1. CGe2IrTa3 (#227): ML-r²SCAN fraction of incident sunlight absorbed by an opaque specimen 44.9 %
2. CuGaNiZr (#216): ML-r²SCAN fraction of incident sunlight absorbed by an opaque specimen 48.6 %
3. La3NZn (#62): ML-r²SCAN fraction of incident sunlight absorbed by an opaque specimen 43.0 %
4. In2Na3Pt2RhZn (#38): ML-r²SCAN fraction of incident sunlight absorbed by an opaque specimen 36.2 %
5. BaRh4Ga4 (P42/n): ML-r²SCAN fraction of incident sunlight absorbed by an opaque specimen 43.5 %
6. AlGeLaPt (#227): ML-r²SCAN fraction of incident sunlight absorbed by an opaque specimen 45.9 %
7. PrRu4Zr3 (#47): ML-r²SCAN fraction of incident sunlight absorbed by an opaque specimen 44.1 %
8. GeHf6Sb2 (#189): ML-r²SCAN fraction of incident sunlight absorbed by an opaque specimen 44.7 %
9. Mn2RhRu (#216): ML-r²SCAN fraction of incident sunlight absorbed by an opaque specimen 35.8 %
10. Pt4TmV (#12): ML-r²SCAN fraction of incident sunlight absorbed by an opaque specimen 39.4 %
11. Bi3La4Sn2Te3Y4 (#139): ML-r²SCAN fraction of incident sunlight absorbed by an opaque specimen 60.6 %
12. NdP2Pb2 (#129): ML-r²SCAN fraction of incident sunlight absorbed by an opaque specimen 49.5 %